Machine-learning estimates for materials that may not exist (not calculations).

[ML-r2SCAN] AgGa₂CuLi [Imm2]: intraband plasma frequency = 6.71 eV
[ML-r2SCAN] ErRh3Si2 [Cccm]: intraband plasma frequency = 3.60 eV
[ML-r2SCAN] HfTi5In6 [Immm]: intraband plasma frequency = 2.86 eV
[ML-r2SCAN] Zn₁₇ZrSc [R3m]: intraband plasma frequency = 3.82 eV
[ML-r2SCAN] Ta3Zr2 [P4/mbm]: intraband plasma frequency = 4.17 eV
[ML-r2SCAN] ScNbZn [P4/nmm]: intraband plasma frequency = 4.15 eV
[ML-r2SCAN] Ti₁₅Cu [P6̄m2]: intraband plasma frequency = 2.33 eV
[ML-r2SCAN] AlY₄TeS₂ [P2/m]: intraband plasma frequency = 3.24 eV
[ML-r2SCAN] Pd₄MgSc [F4̄3m]: intraband plasma frequency = 4.40 eV
[ML-r2SCAN] Nb₂SrF₁₁ [Ibam]: intraband plasma frequency = 0.31 eV
[ML-r2SCAN] BaPd3Pt2 [P6/mmm]: intraband plasma frequency = 4.23 eV
[ML-r2SCAN] Al₃Fe₄Sc [P4/mmm]: intraband plasma frequency = 3.24 eV
[ML-r2SCAN] Ga₂Au₃La₂ [Cmcm]: intraband plasma frequency = 3.07 eV
[ML-r2SCAN] Sr2Ag2AlSi [P3m1]: intraband plasma frequency = 3.95 eV
[ML-r2SCAN] In₉Cu₄Ca₁₁ [Cmmm]: intraband plasma frequency = 3.71 eV
[ML-r2SCAN] In₃RhLa₈ [P6₃mc]: intraband plasma frequency = 0.97 eV
[ML-r2SCAN] Ca5P2 [C2/c]: intraband plasma frequency = 1.02 eV
[ML-r2SCAN] Ti₃SrBa₂Si₉ [P2/m]: intraband plasma frequency = 2.14 eV
[ML-r2SCAN] Pt₂Rh₅Co₂ [C2/m]: intraband plasma frequency = 4.49 eV
[ML-r2SCAN] Cu₂Ir₂Y₃Si₄ [Immm]: intraband plasma frequency = 3.50 eV
[ML-r2SCAN] AlNi₃ [Fm3̄m]: intraband plasma frequency = 5.13 eV
[ML-r2SCAN] Rh3Sn2As [Cmcm]: intraband plasma frequency = 4.31 eV
[ML-r2SCAN] Sn₅Ta₂Ti₄ [Ibam]: intraband plasma frequency = 2.01 eV
[ML-r2SCAN] SnGaMg [I4mm]: intraband plasma frequency = 9.26 eV
[ML-r2SCAN] Ni₆FeMo [Cm]: intraband plasma frequency = 2.67 eV
[ML-r2SCAN] Cu₆V₃TaLa₂ [P2/m]: intraband plasma frequency = 2.32 eV
[ML-r2SCAN] Mn2ZnGa6P3Pd8 [P-1]: intraband plasma frequency = 3.13 eV
[ML-r2SCAN] Ag₂Al₂ScYLa₃Ca₂ [Pna2₁]: intraband plasma frequency = 1.68 eV
[ML-r2SCAN] Zr₄Hf₂Dy₉ [P3m1]: intraband plasma frequency = 2.08 eV
[ML-r2SCAN] IrCo₂Cr [Ama2]: intraband plasma frequency = 3.50 eV
[ML-r2SCAN+rVV10, from the Fermi surface] Ho₄InTe₇ [P3̄m1]: average plasma frequency ωp = 1.57 eV
[ML-r2SCAN] In₃Ni₂Cu₃ [P6̄2m]: intraband plasma frequency = 5.81 eV